Compound	Space group	System	Method	Result
LaIn5Pt2	Immm	-	ML-r²SCAN	mean sound speed 1.98 km/s
In$_2$Mn$_2$O$_7$	P$\bar{1}$, #2	-	ML-r²SCAN+U shifted to the HSE06 gap	direct absorption edge (α = 1 μm⁻¹) 2.98 eV
Al$_3$Ba$_2$In$_5$	P$\bar{4}$m2, #115	-	ML-r²SCAN	intensity reflection coefficient at 450 nm 63.3 %
Lu2CrAg5F14	P21/c	-	ML-r²SCAN	mass density 6.48 g cm⁻³
GaMnTi$_2$	I4/mmm, #139	-	ML-GGA-PBEsol	Fermi-level spin polarization magnitude 3.4 %
Al$_2$ClO$_5$	P6$_3$/mmc, #194	-	ML-r²SCAN	magnetization M 0.001 μB/atom
AlNbY	Cmcm, #63	-	ML-r²SCAN	figure of merit ρ$_{0λ}$ 19.3 ×10⁻¹⁶ Ω m²
As$_6$Ge$_3$Se$_{16}$Sr	P2$_1$, #4	-	ML-r²SCAN+rVV10	elastic stiffness C11 39 GPa
ReY$_3$	I4/mmm, #139	-	ML-r²SCAN	longitudinal wave velocity 3.85 km/s
F$_6$TiVY	C2/c, #15	-	ML-r²SCAN+U	predicted band-gap deformation potential dE_g/d ln V 0.19 eV
CaO$_5$Ti$_2$	C2, #5	-	ML-r²SCAN	max. longitudinal piezo coefficient e 1.79 C/m²
NaMg(CO3)2	P-1	at 300 K	ML-r²SCAN	percent 4-phonon contribution to τ⁻¹ of heat-carrying phonons 17.5